Estimated by a model fitted to DFT

Compound; Space group; Case; Theory; Remark; (-/2-) level relative to the valence band maximum [eV]
HfO2; Pca2_1, No. 29; hafnium monovacancy neighboring a manganese interstitial defect; estimated HSE06; shallow levels aren't counted; 3.26